Estimated by a model fitted to DFT

formula; space group; case; theory; remark; result
wurtzite GaN; -; Te_N-C_i complex; ML-estimated HSE06; shallow levels aren't counted; E(+1/0) − E_VBM 2.37 eV
4H-SiC; P63mc; O occupying one Si site paired with the Al_Si substitutional defect at nearest-neighbour distance; ML-predicted HSE06; shallow levels aren't counted; ε(0/-1) − E_V 1.68 eV
β-Ga2O3; C2/m; defect pair of interstitial vanadium and a substitutional antimony impurity at the gallium site; ML-HSE06; shallow levels aren't counted; ε(+1/0) − E_v 3.88 eV
β-Si3N4; P63/m; interstitial Cr atom next to a single As atom replacing Si; ML-predicted HSE06; shallow levels aren't counted; -2/-3 ionization level above the VBM 5.27 eV
cubic Y2O3; Ia-3; substitutional Li on the Y site adjacent to the Zn_Y substitutional defect; surrogate HSE06; shallow levels aren't counted; 0/-1 level, VBM-referenced 1.29 eV
wurtzite AlN; P63mc; Ta at an Al site beside Ta at an Al site; ML-HSE06; shallow levels aren't counted; +4/+3 ionization level above the VBM 2.34 eV
zinc-blende GaAs; -; C-on-Ga substitution in the first coordination shell of the Ti-on-Ga substitution; estimated HSE06; shallow levels aren't counted; E(+2/+1) − E_VBM 0.4 eV
zinc-blende InP; -; La at a site normally held by In and C on the P sublattice side by side; estimated HSE06; shallow levels aren't counted; transition level for 0/-1 relative to the VBM 0.13 eV
zircon-type ZrSiO4; -; complex of N in place of one O atom and an extra, interstitial Fe atom; ML-predicted HSE06; shallow levels aren't counted; energy of the +2/+1 transition above the valence band top 2.28 eV
polar orthorhombic HfO2; -; S_O-K_i pair; ML-predicted HSE06; shallow levels aren't counted; position of the +5/+3 level above the VBM 1.26 eV
cubic AlAs; -; N_As-W_Al complex; ML-predicted HSE06; shallow levels aren't counted; energy of the 0/-1 transition above the valence band top 1.78 eV
theta-Al2O3; C2/m; nearest-neighbor pair of substitutional selenium on the oxygen sublattice and chlorine at an oxygen site; estimated HSE06; shallow levels aren't counted; transition level above valence band (+3/+2) 0.67 eV
C; Fd-3m; complex of Sn substituting for C and a single Co interstitial at nearest-neighbour separation; ML-HSE06; shallow levels aren't counted; location of ε(0/-1) above the valence band edge 4.11 eV
zinc-blende BAs; -; Mn_i defect directly beside a single O atom replacing As; ML-predicted HSE06; shallow levels aren't counted; transition level for 0/-1 relative to the VBM 1.69 eV
monoclinic ZrO2; -; complex of a Na atom occupying a Zr site and Ta on the Zr site; surrogate HSE06; shallow levels aren't counted; ε(-2/-3) above the valence band maximum 5.17 eV
diamond-cubic Ge; -; Cu occupying one Ge site as a nearest neighbour of the F interstitial; surrogate HSE06; shallow levels aren't counted; position of the 0/-2 level above the VBM 0.38 eV
cubic GaP; -; one Si atom in place of a host Ga atom with a single Na interstitial as its nearest neighbour; estimated HSE06; shallow levels aren't counted; E(+2/0) − E_VBM 2.08 eV
crystalline InGaZnO4, with Ga and Zn ordered in rows; -; first-neighbour pair formed by P on the Zn sublattice and one Al atom in place of a host Zn atom; ML-predicted HSE06; shallow levels aren't counted; ε(+4/+2) − E_V 2.03 eV
sinoite (Si2N2O); -; single Si atom replacing O adjacent to O occupying one N site; ML-HSE06; shallow levels aren't counted; E(+3/+2) − E_VBM 0.03 eV
rutile SnO2; -; Ga substituting for Sn adjacent to the S-on-O substitution; ML-predicted HSE06; shallow levels aren't counted; +5/+3 ionization level above the VBM 0.96 eV
cubic Sc2O3; Ia-3; nearest-neighbor pair of an extra, interstitial K atom and Ca in place of one Sc atom; ML-HSE06; shallow levels aren't counted; +1/0 level relative to the VBM 0.44 eV
Hf0.5Zr0.5O2 in hafnia's polar orthorhombic form, with Hf and Zr in alternate (001) planes; -; nearest-neighbor pair of an Y_Zr substitution and rhenium at a zirconium site; ML-HSE06; shallow levels aren't counted; 0/-1 level relative to the VBM 3.79 eV
2H-WSe2; -; Se atom occupying a W site next to a missing Se atom; surrogate HSE06; shallow levels aren't counted; (-1/-2) level measured from the valence band maximum 1.25 eV
wurtzite BeO; -; B on Be's site next to B on Be's site; surrogate HSE06; shallow levels aren't counted; thermodynamic -4/-5 level above the valence band 9.47 eV